ML estimates for materials that may not exist (not simulated directly).

compound, theory, remark, hole barrier from the first layer into the second [eV]
GaAs1−xSbx (x = 0.625)/In0.4375Al0.375Ga0.1875As0.75Sb0.25 heterojunction (substrate: GaAs(001)), ML-HSE06 + SOC, this method failed a lab check, 0.4
InxAl1−xAs (x = 0.625)/In0.4375Al0.25Ga0.3125P heterojunction (substrate: GaSb(001)), ML-HSE06 + SOC, this method failed a lab check, 0.1
Ge/In0.1875Al0.0625Ga0.75As0.875Sb0.125 heterojunction (substrate: GaAs(001)), ML-HSE06 + SOC, this method failed a lab check, 0.3
Ge/Zn0.375Mg0.625S0.5625Te0.4375 heterojunction (substrate: AlAs(001)), ML-HSE06 + SOC, this method failed a lab check, 1.3
MgSe1−xTex (x = 0.875)/CdxMg1−xTe (x = 0.875) heterojunction (substrate: CdTe(001)), ML-HSE06 + SOC, this method failed a lab check, -0.6
InxAl1−xAs (x = 0.75)/AlSb heterojunction (substrate: GaAs(001)), ML-HSE06 + SOC, this method failed a lab check, -0.6
InxAl1−xSb (x = 0.1875)/Hg0.125Cd0.8125Mg0.0625S0.4375Se0.5625 heterojunction (substrate: InP(001)), ML-HSE06 + SOC, this method failed a lab check, 1.5
GaAs1−xSbx (x = 0.9375)/AlxGa1−xSb (x = 0.3125) heterojunction (substrate: GaSb(001)), ML-HSE06 + SOC, this method failed a lab check, 0.1
ZnxCd1−xSe (x = 0.1875)/In0.25Al0.75As0.3125Sb0.6875 heterojunction (substrate: AlSb(001)), ML-HSE06 + SOC, this method failed a lab check, -1.0
In0.25Ga0.75As0.625P0.375/In0.6875Al0.3125P on GaAs(001), ML-HSE06 + SOC, this method failed a lab check, 0.4
Al0.625Ga0.375As/In0.875Ga0.125As0.875Sb0.125 on InP(001), ML-HSE06 + SOC, this method failed a lab check, -0.5
Si1−xGex (x = 0.84375)/Si1−xGex (x = 0.0625) heterojunction (substrate: Si0.25Ge0.75(110)), ML-HSE06 + SOC, this method failed a lab check, 0.5
GaAs1−xPx (x = 0.625)/GaAs1−xSbx (x = 0.375) heterojunction (substrate: Ge(110)), ML-HSE06 + SOC, this method failed a lab check, -0.8
Al0.1875Ga0.8125As0.0625P0.9375/GaAs0.75P0.25 on GaAs(001), ML-HSE06 + SOC, this method failed a lab check, -0.3
In0.4375Ga0.5625Sb/HgSe on InAs0.6875Sb0.3125(001), ML-HSE06 + SOC, this method failed a lab check, 0.7
AlSb/InxGa1−xSb (x = 0.3125) heterojunction (substrate: InP(001)), ML-HSE06 + SOC, this method failed a lab check, -0.6
GaAs1−xPx (x = 0.6875)/InxAl1−xAs (x = 0.9375) heterojunction (substrate: In0.125Ga0.875As(001)), ML-HSE06 + SOC, this method failed a lab check, -0.4
InxGa1−xSb (x = 0.3125)/InxGa1−xSb (x = 0.1875) heterojunction (substrate: GaSb(110)), ML-HSE06 + SOC, this method failed a lab check, 0.1
InP/In0.75Ga0.25Sb on GaSb(001), ML-HSE06 + SOC, this method failed a lab check, -1.1
GaAs1−xPx (x = 0.9375)/AlxGa1−xAs (x = 0.125) heterojunction (substrate: GaAs(001)), ML-HSE06 + SOC, this method failed a lab check, -0.2
ZnxCd1−xSe (x = 0.875)/Zn0.75Mg0.25Se0.6875Te0.3125 heterojunction (substrate: ZnS0.5Te0.5(001)), ML-HSE06 + SOC, this method failed a lab check, -0.4
AlxGa1−xP (x = 0.5625)/InxAl1−xAs (x = 0.375) heterojunction (substrate: GaP0.875Sb0.125(110)), ML-HSE06 + SOC, this method failed a lab check, -0.8
Al0.5Ga0.5As/AlAs on GaP(110), ML-HSE06 + SOC, this method failed a lab check, 0.3
CdS0.375Se0.5625Te0.0625/CdSe on InP(001), ML-HSE06 + SOC, this method failed a lab check, 0.0
GaP/GaAs1−xPx (x = 0.75) heterojunction (substrate: GaP0.875Sb0.125(110)), ML-HSE06 + SOC, this method failed a lab check, -0.1
In0.25Al0.375Ga0.375Sb/GaSb on InAs(001), ML-HSE06 + SOC, this method failed a lab check, -0.1
In0.625Al0.375As0.625Sb0.375/In0.4375Al0.5625As0.875Sb0.125 on MgS0.3125Se0.6875(001), ML-HSE06 + SOC, this method failed a lab check, 0.5
InAs1−xPx (x = 0.75)/InxGa1−xAs (x = 0.875) heterojunction (substrate: Ge(110)), ML-HSE06 + SOC, this method failed a lab check, -0.4
ZnS/MgS on GaP(001), ML-HSE06 + SOC, this method failed a lab check, 0.9
InxAl1−xP (x = 0.3125)/Al0.6875Ga0.3125As0.9375P0.0625 heterojunction (substrate: GaAs(001)), ML-HSE06 + SOC, this method failed a lab check, -0.4
InxGa1−xSb (x = 0.1875)/In0.4375Al0.3125Ga0.25As heterojunction (substrate: InP(110)), ML-HSE06 + SOC, this method failed a lab check, 1.1
GaAs0.0625Sb0.9375/Zn0.0625Mg0.9375Se on InP(001), ML-HSE06 + SOC, this method failed a lab check, 2.5